Q: What does ML-r2SCAN+U give for MgCoPtO4 in C2/c (at 300 K)?
A: The lattice thermal conductivity κ_pure of isotopically pure material is 26.3 W/(m·K).